{"formula": "VCu₂", "sg": "P6₂22", "xc": "ML-r²SCAN", "E_f [eV per atom]": 0.07}